Estimates, from a fitted model

# ML-estimated shear modulus [gigapascals]; ML-estimated thermal conductivity [W/(m K)]; ML-estimated Debye characteristic temperature [K]; ML-estimated enthalpy of formation [eV per atom]; ML-estimated Vickers hardness H_V [GPa]
Ti₃Si₀.₁₃Ge₀.₈₇C₂ = 134 34.9 728 -0.9 2.78
Ca₂AlC = 32.9 6.1 419 -0.30 3.12
YMg₃C₂ = 72 9.7 591 -0.26 6.9
Ga0.051Si0.949H0.019O1.984 = 43.9 5.8 592 -3.1 11.7
Nd₂SrIn₂O₇ [I4/mmm, tetragonal] = 67 2.29 421 -2.9 7.3
Rb0.25Cs0.75Br [Fm-3m] = 7.4 0.78 134 -2.1 0.151
Fe₀.₉₅Al₀.₀₅ZnMo₃O₈ [P6₃mc, hexagonal] = 62 4.17 453 -1.9 8.0
Ca₃Rh₂Si₃O₁₂ = 90 5.8 641 -2.8 14.4